Estimates, from a fitted model

ML-estimated melting temperature [kelvins]
Y5TaGeO12 | 2200
CsCdNi4 | 1200
Cs3BaTbBr8 | 1100
TlPd2I5 | 610
Os7P3 | 2100
K3In13 | 640
CaNi (space group Pm-3m) | 1000
SmRb3Cl6 | 1100